Machine-learning estimates, not calculations

F-43m ZnS(100) on I-42m Cu2CdSnS4(001) / estimated r2SCAN+rVV10 / work of separation: 1.3 J/m²
film of tetragonal CoPt (001) on tetragonal MgGeP2 (110) / estimated r2SCAN+rVV10 (remark: this method failed a lab check: work of separation) / work of separation: 3.3 J/m²
film of rhombohedral NdAlO3 (10-14) on cubic AlSb (110) / estimated r2SCAN+rVV10 / work of separation: 1.2 J/m²
P6/mmm ThNi2(10-11) on Pbca ZnAs(010) / estimated r2SCAN+rVV10 (remark: this method failed a lab check: work of separation) / work of separation: 2 J/m²
film of W (110) [Pm-3n] on hexagonal WN (0001) / estimated r2SCAN+rVV10 / work of separation: 6.6 J/m²
Cu(111) on Y2SiO5(−111) (X2 oxyorthosilicate structure) / estimated r2SCAN+rVV10 (remark: this method failed a lab check: a work of adhesion's change between two substrates) / work of separation: 1.2 J/m²
Pnma TiB(210) on P4/nbm BaAl2Te4(100) / estimated r2SCAN+rVV10 (remark: this method failed a lab check: work of separation) / work of separation: 1.1 J/m²
film of orthorhombic Nb3B4 (001) on cubic Li2AgSb (110) / estimated r2SCAN+rVV10 (remark: this method failed a lab check: work of separation) / work of separation: 2.3 J/m²